* a-Ca₅₄Zr₃₀Y₁₆: ML-DFT-r2SCAN (remark: a learned potential made the glass) density (d) 2.94 g/cm^3
* amorphous Co71Nb18Ni11: ML-DFT-r2SCAN (remark: a learned potential made the glass) density (d) 8.94 g/cm^3
* glassy 85SiO₂-15WO₃ (mol%): ML-r²SCAN+rVV10 (remark: a learned potential made the glass) density (d) 2.91 g/cm^3
* amorphous Fe80Zr20: ML-DFT-r2SCAN (remark: a learned potential made the glass) density (d) 7.45 g/cm^3
* glassy Si₀.₉₃B₀.₀₇O₁.₇₃₈N₀.₁₅₁: ML-r²SCAN+rVV10 (remark: a learned potential made the glass) density (d) 2.25 g/cm^3
* amorphous Ge84Ga10Se6 oxide: ML-r²SCAN+rVV10 (remark: a learned potential made the glass) density (d) 3.72 g/cm^3
* glassy 64WO₃-36SnO₂ (mol%): ML-r²SCAN+rVV10 (remark: a learned potential made the glass) density (d) 5.86 g/cm^3
* a-Fe₇₄B₁₇P₅Si₄: ML-DFT-r2SCAN (remark: a learned potential made the glass) density (d) 7.11 g/cm^3
* glassy Sb₁₄Sc₇₆Se₁₀: ML-r²SCAN+rVV10 (remark: a learned potential made the glass) density (d) 3.85 g/cm^3
* glassy Ge₅₄Se₄₆: ML-r²SCAN+rVV10 (remark: a learned potential made the glass) density (d) 4.82 g/cm^3
* glassy Hf₀.₅₇Al₀.₄₃O₁.₃₆₅N₀.₂₈: ML-r²SCAN+rVV10 (remark: a learned potential made the glass) density (d) 7.42 g/cm^3
* glassy Ge₅₂La₃₇Se₁₁: ML-r²SCAN+rVV10 (remark: a learned potential made the glass) density (d) 6.12 g/cm^3